Values estimated by a neural network:

According to ML-r2SCAN meta-GGA, Hf2TaAl (space group P4/mmm) has an interband ε2 at 1.5 eV of 20.0.